Surrogate-model predictions

ML-estimated HSE gives Cd on Ga's site next to interstitial Fe in wurtzite GaN in P63mc (remark: shallow levels aren't counted) a (+2/+1) double donor level above the valence band of 0.47 eV.
ML-HSE predicts that the complex formed by a Cl interstitial and substitutional B on the Al site in alpha-alumina in No. 167 (remark: shallow levels aren't counted) has a (-1/-3) transition level above the valence band of 7.58 eV.
ML-predicted HSE gives the complex formed by a Cr interstitial and substitutional Be on the Hf site in hafnium oxide in No. 29 (remark: shallow levels aren't counted) a (+3/+2) triple donor level above the valence band of 0.73 eV.
ML-estimated r²SCAN gives Cu migration by the vacancy mechanism in SiC in P63mc (4H, on C's site, paired with a vacancy of C, charge +2) a migration barrier of 4.4 eV.